ML estimates for materials that may not exist (not first-principles results):

With ML-HSE06, we obtain for Y3LuBi6O21 [Pnma, no. 62] a clamped-ion dielectric permittivity ε(∞) of 4.9. With ML-r2SCAN with hybrid band edges, we obtain for the interface between a-Al0.7Hf0.3O1.65 and Si (remark: a learned potential made the glass; this method failed a lab check) a conduction band offset E_c(Al0.7Hf0.3O1.65) − E_c(Si) of 1.6 eV. Calculations on FeMo3O4 [P-1, no. 2] with ML-r2SCAN (remark: without LO-TO splitting) yield a top zone-centre optical mode of 608 cm^-1. With ML-r2SCAN+rVV10, we obtain for Pt3Sn(111)/BaO(001) (rock salt structure) (remark: this method failed a lab check) a W_sep of 1.1 J/m2.